Estimates for ideal, clean interfaces

According to surrogate r2SCAN+rVV10, a monoclinic NbAs2(20-1)/bct In(101) junction has a work of separation per unit area of 1.41 J/m².

At the surrogate r2SCAN+rVV10 level, P-3m1 Ag2F(10-10) on Pnna BiTaO4(010) (remark: this method failed a lab check: work of separation) shows a work of separation per unit area of 1.07 J/m².